formula & space group & system & theory & remark & result \\
\hline
nickel hafnium iodide Ni$_2$Hf$_4$I & C2/m, monoclinic & (001) slab & ML-r2SCAN+rVV10 & - & E$_{surf}$ 0.48 J/m^2 \\
Ag(001)/LiF(110) stack & - & - & ML-r2SCAN+rVV10 with HSE06 band edges & - & electron Schottky barrier 5.96 eV \\
AgNbO3/LaGa0.5Sc0.5O3 on Ca0.5Pb0.5Zr0.5Ge0.5O3(001) & - & - & an ML model of a dielectric-dependent hybrid + SOC & this method failed a lab check & E$_c$(LaGa$_{0.5}$Sc$_{0.5}$O$_3$) - E$_c$(AgNbO$_3$) 3.50 eV \\
Ta-Cr-Co-Rh compound Ta$_3$CrCoRh & Cm, monoclinic & - & ML-r²SCAN & - & ω$_p$ 2.82 eV \\
La$_8$Al$_9$Sb$_3$Rh$_{16}$ & I-4m2, tetragonal & - & ML-r²SCAN & - & shear modulus 44.3 GPa \\
Na$_9$Si$_2$IrSe$_{10}$ & P-3m1, trigonal & - & ML-r2SCAN+rVV10 & - & average electron effective mass 0.79 m₀ \\
MgNiFe₄O₈(101̄0) surface & P3̄m1, No. 164 & from the bulk band edges & ML-r²SCAN & - & ionization potential (IP) 5.95 eV \\
Pu2ThTi3O12 & P-1 & - & ML-GW (G₀W₀@r2SCAN) & - & estimated bandgap 2.54 eV \\
I4/mcm Ta5Si3(101) on R-3m TlBiS2(01-12) & - & - & ML-r2SCAN+rVV10 with HSE06 band edges & this method failed a lab check & electron Schottky barrier -0.12 eV \\
Ba2SrAl2N4 & Fmmm & Li on Ba's site & ML-r2SCAN with HSE06 band edges & further charges may be stable & (0/-) level relative to the valence band maximum 0.34 eV \\
amorphous S97Sc3 oxide & - & - & ML-r²SCAN & a learned potential made the glass & E$_{form}$ -2.00 eV per atom \\
V$_3$SbMoO$_7$ & Fm-3m, cubic & - & ML-HSE & - & estimated bandgap 1.23 eV \\